Approximate values: calculated results with some random noise added.

For a system consisting of Te in Pd at 700 K, the approximate r²SCAN free energy of grain boundary segregation is about -0.6 eV.
In approximate HSE06, the E_b (Fermi level at the conduction band minimum, energy cost of separating the pair) associated with gallium at the aluminum position paired with germanium at the aluminum position in wurtzite AlN (#186) is -0.5 eV.
For a film of crystalline V₃Mo on ZrO₂, with 4.5 interfacial O atoms per nm² (remark: a learned potential made the glass), the approximate r²SCAN unrelaxed W_ad is about 3.7 J m-2.
The approximate r²SCAN functional places the ΔE_seg per defect for a Σ9(221) copper bicrystal with a substitutional sulfur impurity at the small-volume boundary site at about -0.5 eV.
This section concerns magnesium at the aluminum position paired with interstitial copper in α-Al₂O₃ (remark: Mg_Al–Cu_i(+2) can rearrange into a lower defect; Mg_Al–Cu_i can rearrange into a lower defect), whose E_b (Mg_Al′ + Cuᵢ••• → (Mg_Al-Cuᵢ)••, energy cost of separating the pair) in approximate PBE0 is about 1.7 eV.
The approximate r2SCAN (Ansatz, unrelaxed, cells: 4) segregation energy with respect to a bulk site for the P-on-Si defect in atomic layer 1 (site 1, next to 4 Si atoms) of the Si/amorphous Ti₀.₃₃Si₀.₆₇ junction, sample 3 is -0.5 eV.
